Estimates for ideal, clean interfaces

ML-predicted r²SCAN+rVV10 gives tetragonal TiAl3(101)/bcc Cr(110) a work of separation (WoS) of 3.41 J/m².
ML-predicted r²SCAN+rVV10 predicts that the Au(001)–N-terminated Ta2N(0001) (ε-Fe2N structure) interface (remark: this method has passed no lab check, and failed one on pairs that react) has an interfacial cleavage energy of 1.53 J/m².
ML-predicted r²SCAN+rVV10 gives cubic LaMg2(100)/hexagonal Tm(0001) a work of separation (WoS) of 2.1 J/m².
ML-predicted r²SCAN+rVV10 predicts that zircon-type GdVO4(100)/zircon-type TbVO4(100) has a work of separation (WoS) of 1.54 J/m².
ML-predicted r²SCAN+rVV10 predicts that face-centered cubic Ni(100)/trigonal ZrTe2(0001) has a work of separation (WoS) of 1.61 J/m².
ML-predicted r²SCAN+rVV10 predicts that fcc Cu(100)/emplectite BiCuS2(001) (remark: this method failed a lab check: work of separation) has a work of separation (WoS) of 1.42 J/m².
ML-predicted r²SCAN+rVV10 predicts that cubic Ni3Ge(110)/SiO2(110) [I-42d] (remark: this method failed a lab check: work of separation) has a work of separation (WoS) of 1.87 J/m².
ML-predicted r²SCAN+rVV10 gives orthorhombic Cu3Sn(021)/hexagonal NdGa2(0001) a work of separation (WoS) of 2.42 J/m².